Estimates for ideal, clean interfaces

## film of HoTl(100) on PtCoO2(0001)
surrogate r2SCAN+rVV10 results
work of separation: 5.9 J/m²

## Pm-3m ScAl3(100) on Fm-3m SrO(100)
surrogate r2SCAN+rVV10 results
remark: this method failed a lab check: work of separation
work of separation: 0.9 J/m²

## film of PrB6(111) on Ag2SeO4(001)
surrogate r2SCAN+rVV10 results
remark: this method failed a lab check: work of separation
work of separation: 2.5 J/m²

## film of Mo2B(211) on Ru(10-10)
surrogate r2SCAN+rVV10 results
work of separation: 5.7 J/m²

## film of YGe3(010) on FeNi3(100)
surrogate r2SCAN+rVV10 results
work of separation: 4.1 J/m²

## film of TmAu(111) on V6C5(0001)
surrogate r2SCAN+rVV10 results
work of separation: 3.6 J/m²

## film of K3As(10-10) on WSe2(0001)
surrogate r2SCAN+rVV10 results
work of separation: 0.3 J/m²

## film of Zr(10-10) on BAs(110)
surrogate r2SCAN+rVV10 results
remark: this method failed a lab check: work of separation
work of separation: 2.9 J/m²

## film of MoC(10-10) on MoO3(100)
surrogate r2SCAN+rVV10 results
remark: this method failed a lab check: work of separation
work of separation: 0.7 J/m²

## film of TiW(100) [bcc (100)] on Si(111)
surrogate r2SCAN+rVV10 results
remark: this method failed a lab check: work of separation
work of separation: 4.3 J/m²

## film of Au(111) on MoP(10-11)
surrogate r2SCAN+rVV10 results
work of separation: 2.4 J/m²

## film of TaB2(10-11) on CaCO3(10-14)
surrogate r2SCAN+rVV10 results
remark: this method failed a lab check: work of separation
work of separation: 0.7 J/m²